Within ML-DFT (r2SCAN), intermetallic Ti<sub>5</sub>TaSn<sub>2</sub> [P-4m2, No. 115] is found to have a ΔH<sub>f</sub> of -0.3 eV per atom.

Within ML-DFT (r2SCAN), indium hafnium tantalum oxide (InHfTaO<sub>6</sub>) [R3, No. 146] is found to have a m<sub>h</sub>* of 3 m_0.

Within ML-r²SCAN and r²SCAN+rVV10, Sr<sub>2</sub>GeSb<sub>4</sub>S<sub>10</sub> [P4<sub>2</sub>/mbc, No. 135] is found to have a static dielectric constant ε<sub>0</sub> of 24.

Within ML-r²SCAN with hybrid band edges, the a-P<sub>2</sub>Ti<sub>2</sub>O<sub>9</sub>/InAlAs<sub>2</sub> heterojunction (remark: a learned potential made the glass; this method failed a lab check) is found to have a conduction band offset (CBO, P<sub>2</sub>Ti<sub>2</sub>O<sub>9</sub> relative to InAlAs<sub>2</sub>) of 0.9 eV.

the interface between Y<sub>2</sub>In and silicon(001), with Sb segregation was studied in ML-DFT (r2SCAN), where its specific interface energy γ<sub>i</sub> equals -0.6 J m⁻².

Sc3InSe [P21/m] was studied in ML-DFT (r2SCAN) (remark: without LO-TO splitting), where its highest optical phonon frequency at Γ equals 268 1/cm.

Within ML-r²SCAN+rVV10, amorphous As46Sb13Sn18Te23 (remark: a learned potential made the glass) is found to have a mass density (ρ) of 5.7 g/cm3.

Within ML-r²SCAN+rVV10, wurtz-stannite Ag<sub>2</sub>CdSiS<sub>4</sub> is found to have an average LTC at 300 K excluding isotope scattering, from r2SCAN Boltzmann transport calculations of 0.7 W/m-K.

calcium aluminum sulfide (CaAl<sub>4</sub>S<sub>7</sub>) [Pmn2<sub>1</sub>, No. 31] was studied in ML-hybrid DFT (HSE06), where its high-frequency dielectric constant equals 4.1.

Within ML-DFT (r2SCAN), a (110)-oriented intermetallic Cr<sub>2</sub>Mn<sub>3</sub>Al surface [P4/mmm, No. 123] is found to have a surface energy of 1.8 J m⁻².

Within ML-DFT (r2SCAN), sodium mercury indium telluride (NaHgInTe<sub>3</sub>) [P2<sub>1</sub>, No. 4] is found to have an average LTC at 300 K excluding isotope scattering, from r2SCAN Boltzmann transport calculations of 0.4 W/m-K.

Within ML-r²SCAN+rVV10 with HSE06 band edges, cobalt(10-10)/ML bismuth oxychloride (remark: this method failed a lab check) is found to have an electron Schottky barrier of -0.4 eV.

Within ML-DFT (r2SCAN), ScNb on amorphous ZrO2 (remark: a learned potential made the glass; this method failed a lab check) is found to have an effective work function (EWF) of 3.6 eV.

Y<sub>2</sub>GeO<sub>5</sub> [C2/m, No. 12] was studied in ML-r²SCAN and HSE06, where its high-frequency dielectric constant equals 3.4.

Within an ML model of a dielectric-dependent hybrid with spin–orbit coupling, β-Al<sub>1.5</sub>In<sub>0.5</sub>O<sub>3</sub>/β-In<sub>0.25</sub>Ga<sub>1.75</sub>O<sub>3</sub> grown on β-Ga<sub>2</sub>O<sub>3</sub>(001) (remark: this method failed a lab check) is found to have a CBM of β-In<sub>0.25</sub>Ga<sub>1.75</sub>O<sub>3</sub> relative to β-Al<sub>1.5</sub>In<sub>0.5</sub>O<sub>3</sub> of -0.9 eV.

Within ML-DFT (r2SCAN), cesium lanthanum bismuth oxide (Cs<sub>3</sub>LaBi<sub>2</sub>O<sub>6</sub>) [P-3m1, No. 164] (remark: without LO-TO splitting) is found to have a highest optical phonon frequency at Γ of 660 1/cm.

Im-3m Mo(100) on Pmmn CuTe(001) was studied in ML-r²SCAN+rVV10 (remark: this method failed a lab check), where its interface separation energy equals 2.1 J m⁻².

monolayer GaS on Hf(0001) was studied in ML-r²SCAN+rVV10, where its rigid work of separation equals 5.5 J m⁻².

glassy Te-Ge-As-Se-Si (16 at.% Ge, 14 at.% As, 14 at.% Se and 10 at.% Si, balance Te) was studied in ML-r²SCAN+D3 (remark: a learned potential made the glass), where its ΔE<sub>f</sub> equals 0.0 eV per atom.

indium tantalate (010) covered by copper(111) was studied in ML-r²SCAN+rVV10 (remark: this method failed a lab check), where its work of interfacial separation per unit area equals 1.3 J m⁻².

double-layer YAgP<sub>2</sub>Se<sub>6</sub> was studied in ML-r²SCAN+rVV10 (remark: this method failed a lab check), where its separation work equals 0.25 J m⁻².

the a-SiO<sub>2</sub>/a-HfO<sub>2</sub> interface with Zr–U oxide interlayer (cation ratio 75:25) was studied in ML-DFT (r2SCAN) (remark: a learned potential made the glass; this method failed a lab check; the HfO2 is largely crystalline), where its threshold voltage shift equals -0.14 V.

Within ML-r²SCAN with HSE06 band edges, IrSn2 on Cd2SeTe(110) (remark: this method failed a lab check) is found to have an electron Schottky barrier of 0.0 eV.

Within ML-r²SCAN+U and HSE06, Ce<sub>4</sub>O<sub>3</sub>Cl<sub>4</sub> [Pmm2, No. 25] is found to have a static dielectric constant ε<sub>0</sub> of 16.

the a-SiO<sub>2</sub>/a-HfO<sub>2</sub> interface with V–Yb oxide interlayer (cation ratio 75:25) was studied in ML-DFT (r2SCAN) (remark: a learned potential made the glass; this method failed a lab check; the HfO2 is largely crystalline), where its threshold voltage shift equals -0.15 V.

Al<sub>2</sub>Fe<sub>2</sub>NiIrO<sub>8</sub> [P-1, No. 2] was studied in ML-r²SCAN+U, with HSE06's ε∞, where its static dielectric constant ε<sub>0</sub> equals 11.

amorphous Zn70S24Zr6 oxide was studied in ML-r²SCAN+rVV10 (remark: a learned potential made the glass), where its energy of formation equals -1.9 eV per atom.

Within ML-r²SCAN with HSE06 band edges, the interface between dysprosium and c-BN(110) (remark: this method failed a lab check; 4f levels left out) is found to have an electron Schottky barrier of 3.0 eV.

the interface between Ag<sub>3</sub>In and gallium arsenide (001) was studied in ML-r²SCAN with HSE06 band edges (remark: this method failed a lab check), where its electron Schottky barrier equals 0.8 eV.

Within ML-DFT (r2SCAN), the (100) surface of BaAu13 [Fm-3c] is found to have a vacuum work function of 4.3 eV.

A (001) slab of tin antimonide (SnSb<sub>2</sub>) [P4/nmm, No. 129] was studied in ML-r²SCAN+rVV10, where its surface energy equals 0.4 J m⁻².

Within ML-r²SCAN on a learned potential's paths, vacancy-mediated Y self-diffusion in Y<sub>2</sub>Si<sub>2</sub>O<sub>7</sub> [Fd-3m, No. 227] (ion charge: 3, path: the easiest) is found to have a migration energy of 2.9 eV.